Properties predicted by machine learning for known or invented materials.

At the ML-DFT (r2SCAN) level, a neutral O vacancy in NaBa₇Zr₈O₂₄ [Pm-3m, no. 221] (at the O-rich extreme) shows an E_form of 0.19 eV.

According to ML-r2SCAN with HSE06 band edges, a La dopant on a Sr site in BaSr₂F₆ [I4/mmm, no. 139] (at the allowed chemical potentials that minimize its formation energy) (remark: further charges may be stable) has a defect formation energy E^f for a mid-gap Fermi level of -2.67 eV.

According to ML-DFT (r2SCAN), CaY4Rh5 [P4/mmm] has a shear elastic modulus of 38.7 GPa.

At the ML-r2SCAN+rVV10 level, Ba₂Nb₃BiO₁₁ [P6₃/mmc, no. 194] shows a predicted band gap of 2.91 eV.